A fitted model's guesses for materials that may not exist (not simulated directly).

We ran ML-r2SCAN+rVV10 on the Au(111)/monolayer WSSe (S side down) contact and found that its unrelaxed work of separation is 0.6 J/m².
When the Ru(10-11)/monolayer BiOBr contact is calculated with ML-r2SCAN+rVV10, the unrelaxed work of separation is 0.6 J/m².
We ran ML-r2SCAN+rVV10 on the Nb2CS2/monolayer HfSe2 contact and found that its unrelaxed work of separation is 0.3 J/m².
We ran ML-r2SCAN+rVV10 on the TiN(100)/monolayer MoSSe (S side down) contact and found that its unrelaxed work of separation is 0.8 J/m².
We ran ML-r2SCAN+rVV10 on monolayer SnSe2 on 1T-TaSe2 and found that its unrelaxed work of separation is 0.3 J/m².
We ran ML-r2SCAN+rVV10 on the Sn(100)/monolayer BiOBr contact and found that its unrelaxed work of separation is 0.3 J/m².
When the Rh(110)/monolayer PtS2 contact is calculated with ML-r2SCAN+rVV10, the unrelaxed work of separation is 2.3 J/m².
When the Cr(110)/monolayer GaS contact is calculated with ML-r2SCAN+rVV10, the unrelaxed work of separation is 1.5 J/m².
We ran ML-r2SCAN+rVV10 on the Mg(10-10)/monolayer ZrSe2 contact and found that its unrelaxed work of separation is 0.8 J/m².
We ran ML-r2SCAN+rVV10 on the Ca2N/monolayer WSe2 contact and found that its unrelaxed work of separation is 1.4 J/m².
When the Cu(100)/monolayer ZrS3 contact is calculated with ML-r2SCAN+rVV10, the unrelaxed work of separation is 2.1 J/m².
When the Mo(110)/monolayer WSSe (S side down) contact is calculated with ML-r2SCAN+rVV10, the unrelaxed work of separation is 1.6 J/m².